Output of a DFT surrogate for possibly hypothetical materials.

largely disordered Ca3Ir on top of a-Al2O3
functional: ML-r2SCAN meta-GGA
remark: a learned potential made the glass
work of separation W_sep without relaxation: 3.13 J/m2

Ta3Sr on amorphous ZrO2
functional: ML-r2SCAN meta-GGA
remark: a learned potential made the glass
work of separation W_sep without relaxation: 2.67 J/m2